These calculated values have been blurred a little, so none is exact.

With approximate HSE06, the pair binding energy for neutral pair from neutral constituents (positive means attraction) for a Sr-site vacancy paired with a Sc atom occupying a Ti lattice site in tetragonal SrTiO3 (remark: sensitive to the host's soft mode; the perfect host can distort, which the reference lacks; the host may rearrange around Sc_Ti–v_Sr(0); the host may rearrange around v_Sr(0)) is 0.92 eV.
Q: What is the approximate r2SCAN solute segregation energy at the strongest trapping site for Br dissolved in Al at 550 K? A: about -1.76 eV.
Q: What is the approximate r2SCAN with HSE06 band edges Schottky barrier height for holes for a ScPd/AlN(000-1) stack (remark: this method failed its lab check)? A: 3.24 eV.
Approximate r2SCAN predicts the lowest energy found at a separation of 5.13 Å relative to the nearest-neighbor pair (charge state +3) for a W atom occupying an In lattice site paired with a Ga atom occupying an In lattice site in c-In2O3 to be about 0.17 eV.
Q: What is the approximate r2SCAN+rVV10 with HSE06 band edges valence band lineup (film measured from the substrate) for F-43m ZnTe(110) on Fm-3m MgS(100)? A: about 0.4 eV.
With exchange and correlation described by approximate r2SCAN, the (2-/4-) transition level above the valence band for a C atom occupying an O lattice site paired with a Ba atom occupying a Hf lattice site in monoclinic HfO2 (remark: Ba_Hf–C_O(-2) has rearranged away from the named sites; the host may rearrange around Ba_Hf–C_O(-2)) is about 3.63 eV.
Result for substitutional Pb on Ge or Si sites at the Si0.5Ge0.5/Si(001) interface (1.69×10¹⁴ atoms/cm²) (remark: the alloy is an ordered stand-in), approximate r2SCAN level, interface segregation energy with respect to a bulk-like site in Si0.5Ge0.5: about 0.1 eV.
The (0 0 1) in-plane migration barrier that approximate r2SCAN assigns to interstitial P (P_{i}) diffusion in hexagonal La2O3 (P-3m1, +5 charge state) (remark: The lowest form's or the saddle's largest moves, in the smaller cell and then in HSE06, add up to over 0.8 Å, so HSE06's value is less sure) is 2.7 eV.
Evaluating the valence band lineup (first layer measured from the second layer) for the AlAs/GaAs0.6875P0.3125 interface on GaAs0.6875P0.3125(001) with approximate HSE06 + SOC gives -0.5 eV.
For Pm-3m LaSn3(110) on P-3m1 ZrS2(0001) (remark: this method failed a lab check: work of separation), the approximate r2SCAN+rVV10 work of separation W_sep is about 1.23 J/m².
If you need the lowest energy found at a separation of 3.56 Å relative to the nearest-neighbor pair (charge state 0) for C on O's site next to a vacancy of O in monoclinic HfO2 (P21/c), approximate r2SCAN gives about 1.20 eV.
